Estimates from a network trained on simulations for real and hypothetical materials.

When a S-on-Sb antisite defect in BiSbS3 (R3m, no. 160) is calculated with ML-r2SCAN+rVV10 with HSE06 band edges (remark: further charges may be stable), the acceptor ionization energy (0/−) is 0.44 eV.